To the reader: each result here is what a machine-learned model estimates the named functional would give, not a calculation or measurement. Some random noise has been added.

In the case of substitutional Bi on the O site and substitutional Ru on the Sc site on neighbouring sites in bixbyite Sc2O3, the pair binding strength (energy by which the neutral pair lies below its separate neutral constituents) from estimated HSE06 is 2.3 eV.
Applied to one vanadium atom in an interstitial position trapped by a vacant site bordered by one Sb in substitutional positions in germanium, estimated HSE06 gives the interstitial detachment energy (cost of moving the added interstitial far from the cluster, all species neutral) as 3.5 eV.
For substitutional Sn on the Si site where Os meets Si(110) (remark: an idealized interface), the estimated r2SCAN best-site segregation energy is 0.00 eV.
The estimated HSE06 functional places the pair binding energy (energy of the isolated neutral defects minus that of the neutral pair) for a complex of a substitutional Ti atom and Pt on a host lattice site at nearest-neighbour separation in germanium at 1.1 eV.
Our estimated HSE06 estimate of the pairing energy (isolated neutral defects minus neutral pair, positive if bound) for the nearest-neighbour configuration of Te on the O sublattice and substitutional Ti on the Si site in zircon, ZrSiO4 is 1.6 eV.
If estimated r2SCAN is used for IrSi (MnP type) on SiGe(110) with a substitutional Sn atom at the interface (remark: an idealized interface), the resulting segregation energy (dopant energy at the best interface site minus that inside the semiconductor) is 0.2 eV.
Note on the Re2P/Si(001) heterointerface hosting a substitutional Te atom (remark: an idealized interface): segregation energy per atom (most stable interface position minus a position inside the semiconductor) with estimated r2SCAN is -1.7 eV.
In the estimated HSE06 description of the dopant-decorated vacancy PV in silicon after capturing S at an interstitial site, the interstitial binding energy (relative to the existing neutral cluster and a distant neutral interstitial, positive if bound) is about 4.9 eV.
For the neutral complex binding energy of the first-neighbour pair formed by one Zn atom in an interstitial position and one Pt atom in an interstitial position in anatase TiO2, estimated HSE06 yields 0.1 eV.
Entry for the Si-on-S substitution next to As at a site normally held by S in ZnS (remark: all defects neutral): estimated HSE06 defect-defect binding energy = 1.6 eV.
The entry for one W atom in an interstitial position at the interface of Nb3Rh on Si(110) (remark: an idealized interface) records the estimated r2SCAN segregation energy (best interface site versus semiconductor bulk, negative values favour pile-up) as about -2.74 eV.
For the 1NN complex of substitutional Se on the Si site with the vanadium interstitial in Si (Fd-3m), the estimated HSE06 binding energy (energy released when two neutral defects form a neutral pair) is 0.77 eV.
For C at an interstitial site at the interface of Cr (bcc) on Si(111) (remark: an idealized interface), the bulk-to-interface transfer energy (dopant energy at the best interface site minus that in the semiconductor) at the estimated r2SCAN level of theory is -2.2 eV.
If you need the work of separation (relaxed separated slabs minus the joined interface, per unit area, with the impurity on its preferred side) for a film of Pb(001) on Si-ended A15-type Mo3Si(110) with 3.0 Cl atoms per square nanometre at the interface (remark: this method has passed no lab check, and failed one on pairs that react), estimated r2SCAN+rVV10 gives about 1.0 J/m².
